Estimated by a model fitted to DFT

Fd-3m LaPt2(111) on Pm-3m VIr3(110) / surrogate r²SCAN+rVV10 / work of separation W_sep: 3.97 J/m²
CoAl(100) on an Ag₂SO₄(111) substrate / surrogate r²SCAN+rVV10 (remark: this method failed a lab check: work of separation) / work of separation W_sep: 2 J/m²
P63/mmc Ti(0001) on Pm-3m LaB6(111) / surrogate r²SCAN+rVV10 / work of separation W_sep: 4.07 J/m²
Ti-terminated Ti₃SiC₂(0001)–Sr(111) interface / surrogate r²SCAN+rVV10 (remark: this method has passed no lab check, and failed one on pairs that react) / work of separation W_sep: 1.79 J/m²
Pm-3m KMgF3(100) on F-43m BeTe(100) / surrogate r²SCAN+rVV10 / work of separation W_sep: 1.07 J/m²
YInO₃(10-10) on a KGa₃(112) substrate / surrogate r²SCAN+rVV10 / work of separation W_sep: 1 J/m²
MoP(0001) on a ScGe(010) substrate / surrogate r²SCAN+rVV10 / work of separation W_sep: 3.48 J/m²
Y₅Si₃(10-10) on a NiAl(110) substrate / surrogate r²SCAN+rVV10 / work of separation W_sep: 2.74 J/m²
Co₂Si(101) on a VB₂(10-11) substrate / surrogate r²SCAN+rVV10 / work of separation W_sep: 4.45 J/m²
ErSb(100) on a cubic ZnS(100) substrate / surrogate r²SCAN+rVV10 (remark: this method failed a lab check: work of separation) / work of separation W_sep: 0.81 J/m²
TaB(010) on a CdSnAs₂(101) substrate / surrogate r²SCAN+rVV10 (remark: this method failed a lab check: work of separation) / work of separation W_sep: 3.05 J/m²
BaTe₂(101) on a BiOI(001) substrate / surrogate r²SCAN+rVV10 / work of separation W_sep: 0.27 J/m²